Every entry in this file is a machine-learned estimate of what the listed functional would return, not a calculated or measured result. Some random noise has been added.

Density functional theory with surrogate r2SCAN puts the segregation energy for an interface between Rh and SiGe(001) containing Ga occupying one Si site (remark: an idealized interface) at -0.62 eV.
The surrogate HSE06 functional places the pair binding energy (energy of the isolated neutral defects minus that of the neutral pair) for the nearest-neighbour pair of Re on the Ge sublattice and Sb substituting for Si in SiGe at 1.7 eV.
For the pair binding strength (energy by which the neutral pair lies below its separate neutral constituents) for Cu substituting for Ge next to the Li-on-Ge substitution in germanium, the surrogate HSE06 value is 0.92 eV.
Within surrogate r2SCAN, the minimum segregation energy (interface minus semiconductor interior, at the most favourable site) for an interstitial Ru atom at the junction of amorphous Ga0.9Al0.1O1.5 and Si(001) (remark: an idealized interface; a learned potential made the glass) comes to -0.11 eV.
Method: surrogate HSE06; property: association energy (energy released on pairing, with all species neutral); structure: interstitial Cu and an extra vanadium atom between lattice sites in adjacent positions in the zinc-blende GaAs lattice; value: 0.1 eV.
The surrogate HSE06 prediction for the defect-defect binding energy of a pair of adjacent defects in litharge-type SnO comprising a single W interstitial and the Zn_i defect (remark: all defects neutral) is 0.64 eV.
With the surrogate r2SCAN functional, the relaxed interfacial work of separation for a film of Cu(111) on fluorite-type SrF2(110) with 2.1 atoms/nm² of Si at the interface (remark: not checked against measurements) works out to 0.4 J/m².
According to surrogate HSE06, the incremental interstitial binding energy for a single Ag interstitial added to the dopant-decorated vacancy TeV in silicon (remark: all defects neutral) equals 4.0 eV.
As for interstitial Ta located at the Si(111)/Zr5Si3 boundary (remark: an idealized interface), the segregation energy (dopant energy at the best interface site minus that inside the semiconductor) with surrogate r2SCAN comes out at -2.9 eV.
The entry for the 1NN complex of an extra Nb atom between lattice sites with Br at a site normally held by O in Ga2O3 (C2/m) (remark: all defects neutral) records the surrogate HSE06 binding energy as -1.86 eV.
Note that the surrogate HSE06 pair binding energy for the S_i defect immediately neighbouring Sn at a site normally held by Si in SiGe, ordered as zinc blende (the real alloy is random) (remark: all defects neutral) is 0.69 eV.
The table lists the surrogate r2SCAN work of adhesion (energy per area to part the interface into relaxed surfaces, leaving the impurity where the energy is lower) for an interface holding S impurities at 7.9e14 cm⁻² between Ru(0001) and CuAl2-type Ni2B(101) (remark: not checked against measurements) as 1.02 J/m².
